Estimates for ideal, clean interfaces

| formula | functional | remark | result |
|---|---|---|---|
| β-Zr2N2S (0001) with an InSe (0001) [P63/mmc] overlayer | ML-r²SCAN+rVV10 | - | ideal work of separation (W_sep) 0.29 J m-2 |
| P4/mmm CoPt(101) on P63/mmc Ti2AlN(10-10) | ML-r²SCAN+rVV10 | - | ideal work of separation (W_sep) 2.74 J m-2 |
| Cu (111)–PtCoO2 (01−12) interface | ML-r²SCAN+rVV10 | this method has passed no lab check, and failed one on pairs that react | separation work 2.24 J m-2 |
| rhombohedral KYS2 (0001) with a chalcopyrite CaGeN2 (110) overlayer | ML-r²SCAN+rVV10 | - | ideal work of separation (W_sep) 0.64 J m-2 |
| monoclinic InTaO4 (010) with a trigonal MgO2H2 (0001) overlayer | ML-r²SCAN+rVV10 | - | ideal work of separation (W_sep) 0.61 J m-2 |
| monoclinic Ta2O5 (110) with a cubic ZnAl2O4 (111) overlayer | ML-r²SCAN+rVV10 | - | ideal work of separation (W_sep) 2.02 J m-2 |
| trigonal SrZn2As2 (10-11) with a cubic CaSe (100) overlayer | ML-r²SCAN+rVV10 | - | ideal work of separation (W_sep) 0.75 J m-2 |
| hexagonal Nb2AlC (0001) with a B2 HoMg (110) overlayer | ML-r²SCAN+rVV10 | - | ideal work of separation (W_sep) 3.18 J m-2 |
| rutile IrO2 (110) with a cubic V3Si (110) overlayer | ML-r²SCAN+rVV10 | - | ideal work of separation (W_sep) 5.32 J m-2 |
| P4/mbm Mo3B2(100) on P63/mmc NbSe2(0001) | ML-r²SCAN+rVV10 | - | ideal work of separation (W_sep) 2.55 J m-2 |
| hexagonal Re (0001) with a fcc Al (110) overlayer | ML-r²SCAN+rVV10 | - | ideal work of separation (W_sep) 3.62 J m-2 |
| monoclinic LaVO4 (010) with a cubic MgPd (100) overlayer | ML-r²SCAN+rVV10 | this method failed a lab check: work of separation | ideal work of separation (W_sep) 1.1 J m-2 |
| Fm-3m Ag(111) on F-43m CuI(100) | ML-r²SCAN+rVV10 | this method failed a lab check: work of separation | ideal work of separation (W_sep) 0.65 J m-2 |
| rock-salt LiI (100) with a hexagonal Mo2GaC (0001) overlayer | ML-r²SCAN+rVV10 | this method failed a lab check: work of separation | ideal work of separation (W_sep) 1.01 J m-2 |
| trigonal PtSe2 (0001) with a cubic HoTl (111) overlayer | ML-r²SCAN+rVV10 | - | ideal work of separation (W_sep) 1.99 J m-2 |
| 4H SiC (11-20) with a hexagonal LaGa2 (0001) overlayer | ML-r²SCAN+rVV10 | this method failed a lab check: work of separation | ideal work of separation (W_sep) 2.77 J m-2 |
| orthorhombic CaAg (001) with a tetragonal Mo3B2 (100) overlayer | ML-r²SCAN+rVV10 | - | ideal work of separation (W_sep) 2.4 J m-2 |
| rhombohedral PdCoO2 (0001) with an α-Po (100) overlayer | ML-r²SCAN+rVV10 | - | ideal work of separation (W_sep) 2.92 J m-2 |
| cubic ScS (100) with a monoclinic TaSb2 (10-1) overlayer | ML-r²SCAN+rVV10 | - | ideal work of separation (W_sep) 1.1 J m-2 |
| monoclinic BaTi2O5 (10-1) with a tetragonal CuAu (110) overlayer | ML-r²SCAN+rVV10 | this method failed a lab check: work of separation | ideal work of separation (W_sep) 1.14 J m-2 |
| Pm-3m NbO(100) on Pm-3m ScRh3(100) | ML-r²SCAN+rVV10 | - | ideal work of separation (W_sep) 5.1 J m-2 |
| cubic ErSb (100) with a CsCl-type TmTl (111) overlayer | ML-r²SCAN+rVV10 | - | ideal work of separation (W_sep) 1.48 J m-2 |
| rhombohedral NaYS2 (10-14) with a bcc W (110) overlayer | ML-r²SCAN+rVV10 | this method failed a lab check: work of separation | ideal work of separation (W_sep) 1.3 J m-2 |
| orthorhombic BaH2 (100) with a fcc Ag (100) overlayer | ML-r²SCAN+rVV10 | this method failed a lab check: work of separation | ideal work of separation (W_sep) 1.11 J m-2 |
| Y(0001) on RuB2(110) (ruthenium diboride structure) | ML-r²SCAN+rVV10 | this method has passed no lab check, and failed one on pairs that react | separation work 3.77 J m-2 |
| P213 PdGa(100) on Fm-3m NbN(100) | ML-r²SCAN+rVV10 | - | ideal work of separation (W_sep) 1.69 J m-2 |
| Cr (110)–B-terminated ReB2 (0001) interface | ML-r²SCAN+rVV10 | this method has passed no lab check, and failed one on pairs that react | separation work 4.43 J m-2 |
| Os (0001)–N-terminated ε-TaN-type TaN (11−21) interface | ML-r²SCAN+rVV10 | this method has passed no lab check, and failed one on pairs that react | separation work 3.2 J m-2 |
| trigonal SiO2 (10-10) with an orthorhombic GdAlO3 (100) overlayer | ML-r²SCAN+rVV10 | - | ideal work of separation (W_sep) 3.17 J m-2 |
| hexagonal MoN (11-20) with a hexagonal MoC (10-10) overlayer | ML-r²SCAN+rVV10 | - | ideal work of separation (W_sep) 4.08 J m-2 |
| trigonal MgI2 (0001) with an α-SrBr2 (110) overlayer | ML-r²SCAN+rVV10 | - | ideal work of separation (W_sep) 0.18 J m-2 |
| P-3m1 SrMg2N2(0001) on P63mc ZnO(10-10) | ML-r²SCAN+rVV10 | - | ideal work of separation (W_sep) 1.68 J m-2 |